Predictions of a model fitted to DFT for known or invented materials (not calculations).

When GaBP2 (P-4m2) is calculated with ML-DFT-r2SCAN, the average electron effective mass is 0.32 m₀.
We ran ML-r²SCAN+rVV10 on Cs2RbAmBr6 (P1) and found that its average electron effective mass is 17.4 m₀.